Rough figures, taken from calculations and perturbed at random

We ran approximate HSE06 on Mg at a site normally held by Hf in the first coordination shell of the In-on-Hf substitution in monoclinic HfO2 (remark: the host may rearrange around In_Hf–Mg_Hf(0)) and found that its binding energy of the neutral pair is 1.18 eV.